Surrogate-model predictions

HfO2 (hafnia) in Pca21, orthorhombic, defect pair of a substitutional Sc impurity at the Hf site and a substitutional Na impurity at the Hf site | estimated HSE | binding energy of the complex for Na_Hf× + Sc_Hf× ⇌ (Na_Hf–Sc_Hf)× (positive = bound): 0.85 eV